However they are worded, all statements below give machine-learned estimates of the named method's results, not calculations or measurements. Some random noise has been added.

For the relaxed separation work of Bi(0001) on LaScO3(010) with F at 2.3 atoms per nm² between them (remark: not checked against measurements), ML-estimated r²SCAN yields 0.05 J m⁻².
If you need the dopant segregation energy (best interface site relative to the semiconductor interior, negative if the interface is preferred) for interstitial Nb where WNi4 (relaxed from COD 1523560) meets Si(110) (remark: an idealized interface), ML-estimated r²SCAN gives about -1.8 eV.
Here the binding energy (positive if they attract) (between neutral defects) for a Be_{Zn}-Ti_{i} pair in cubic ZnSe is given by ML-estimated HSE06 as about 1.13 eV.
The ML-estimated HSE06 prediction for the pair binding energy (neutral defects, > 0 is attractive) of a substitutional aluminum dopant adjacent to ruthenium at an interstitial site in diamond cubic Si (Fd-3m, no. 227) is 1.3 eV.
